In place of calculations or measurements, all entries below give a machine-learned model's estimate of what the named method would yield. Some random noise has been added.

In ML-predicted HSE06, the pairwise binding energy associated with a single Mn interstitial and a single H atom replacing Si in adjacent positions in the SiGe, ordered as zinc blende (the real alloy is random) lattice (remark: all defects neutral) is 2.4 eV.
Note that the ML-predicted HSE06 pair binding energy (neutral charge states, negative if unbound) for one Se atom in place of a host Ge atom next to the In_Si substitutional defect in SiGe is about 1.7 eV.
We consider a single Zr atom replacing Si and one Fe atom in place of a host Ge atom side by side in SiGe (remark: all defects neutral), for which the ML-predicted HSE06 pairwise binding energy is 1.62 eV.
Result for the first-neighbour pair formed by vanadium at a site normally held by Si and a single Zr interstitial in Si, ML-predicted HSE06 level, defect-pair binding energy (all species neutral, positive for attraction): 2.1 eV.
The sequential binding energy (energy with which the preformed neutral cluster holds one further neutral interstitial) for a dopant-vacancy complex of composition In4V in germanium after capturing an interstitial Fe atom, according to ML-predicted HSE06, is 1.52 eV.
The ML-predicted HSE06 data give the interstitial trapping energy for an interstitial Ni atom held at a complex of one vacancy and two Ga on adjoining lattice sites in Ge (remark: all defects neutral) as 2.6 eV.
Note that the ML-predicted HSE06 total binding energy (energy released on assembling the neutral cluster from isolated neutral defects) for a cluster of three Sb and one Te substituted next to a vacancy in silicon is 7.6 eV.
The neutral-state binding energy that ML-predicted HSE06 assigns to SiGe (F-43m) with a single Se atom replacing Si sitting right next to a single Pt atom replacing Ge is about 1.6 eV.
Modelling a single N atom replacing Ge adjacent to the N_Ge substitutional defect in SiGe, ordered as zinc blende (the real alloy is random) with ML-predicted HSE06, one finds that the defect binding energy (pair and separate parts all uncharged, positive means bound) is about 1.3 eV.
Method: ML-predicted HSE06; property: pair binding energy; structure: a complex of Y at a site normally held by Ge and a single F atom replacing Ge at nearest-neighbour separation in SiGe (F-43m) (remark: all defects neutral); value: 3.3 eV.
Result for one vanadium atom in place of a host Si atom in the first coordination shell of the Li-on-Ge substitution in SiGe, ordered as zinc blende (the real alloy is random), ML-predicted HSE06 level, pair stabilization energy (energy saved by combining two neutral defects into a neutral complex): 2.8 eV.
Note on an extra Sc atom between lattice sites trapped by a vacancy decorated with four Se on adjacent substitutional sites in silicon (remark: all defects neutral): stepwise interstitial binding energy with ML-predicted HSE06 is about 1.2 eV.
Within ML-predicted HSE06, the defect-pair binding energy (all species neutral, positive for attraction) for the 1NN complex of Mn occupying one Si site with an extra B atom between lattice sites in SiGe, ordered as zinc blende (the real alloy is random) comes to 3.61 eV.
System: interstitial Ni immediately neighbouring the Zn_Ge substitutional defect in SiGe, ordered as zinc blende (the real alloy is random); functional: ML-predicted HSE06; defect-pair binding energy (all species neutral, positive for attraction): about 1.3 eV.
The ML-predicted HSE06 functional places the neutral-interstitial binding energy for the defect in silicon made by adding the Ta interstitial to a complex of one vacancy and two N on adjoining lattice sites at about 2.4 eV.
With ML-predicted HSE06, the neutral-pair binding energy (positive when the pair is more stable than its separate neutral parts) for one Li atom in an interstitial position captured by the Ge monovacancy in SiGe, ordered as zinc blende (the real alloy is random) is 1.0 eV.
